orthorhombic CoO3Sb (space group Pnma, no. 62); ML-r2SCAN; electron effective mass: 4 m_0